Learned estimates of DFT results

Crystal  Space group  Functional  Shear modulus [GPa]
Ga2B3IrRh3  No. 63  ML-r2SCAN  79